Estimates for ideal, clean interfaces

Q: What does ML-estimated r2SCAN+rVV10 give for L12 NbIr$_{3}$ (110) covered by rhombohedral LaCuO$_{3}$ (11$\bar{2}$0)?
A: The work of separation is 4.2 J/m².

Task: estimate the ML-estimated r2SCAN+rVV10 result for rutile RuO$_{2}$ (101) covered by orthorhombic VB (010).
Answer: work of separation 4.5 J/m²

Q: What does ML-estimated r2SCAN+rVV10 give for 4H-CdBr$_{2}$ (0001) [4H polytype] covered by monoclinic LaNbO$_{4}$ (22$\bar{1}$)?
A: The work of separation is 0.4 J/m².

Q: What does ML-estimated r2SCAN+rVV10 give for hexagonal GaN (10$\bar{1}$0) covered by orthorhombic Bi$_{2}$GeO$_{5}$ (110)?
A: The work of separation is 1.8 J/m².

Q: What does ML-estimated r2SCAN+rVV10 give for cubic TbNiSb (110) covered by hexagonal MgB$_{2}$ (10$\bar{1}$1) (remark: this method failed a lab check: work of separation)?
A: The work of separation is 2 J/m².

Q: What does ML-estimated r2SCAN+rVV10 give for tetragonal PbF$_{4}$ (001) covered by cubic NdSe (100) (remark: this method failed a lab check: work of separation)?
A: The work of separation is 5.2 J/m².

Task: estimate the ML-estimated r2SCAN+rVV10 result for cubic Cu$_{3}$TaSe$_{4}$ (100) covered by tetragonal Ta$_{2}$B (001) (remark: this method failed a lab check: work of separation).
Answer: work of separation 1.6 J/m²

Q: What does ML-estimated r2SCAN+rVV10 give for cubic YZn (110) covered by hexagonal ZrNi$_{3}$ (10$\bar{1}$0)?
A: The work of separation is 3.7 J/m².

Q: What does ML-estimated r2SCAN+rVV10 give for I4/mcm SrS2(100) on R-3m KPrO2(10-14)?
A: The work of separation is 0.6 J/m².

Q: What does ML-estimated r2SCAN+rVV10 give for monoclinic TaON (100) covered by monoclinic InTaO$_{4}$ (010)?
A: The work of separation is 2 J/m².

Q: What does ML-estimated r2SCAN+rVV10 give for orthorhombic Bi$_{2}$SiO$_{5}$ (110) covered by orthorhombic BaAu$_{2}$P$_{4}$ (001)?
A: The work of separation is 0.6 J/m².

Q: What does ML-estimated r2SCAN+rVV10 give for tetragonal MoO$_{2}$ (001) covered by MAX-phase V$_{2}$GaC (0001)?
A: The work of separation is 3.7 J/m².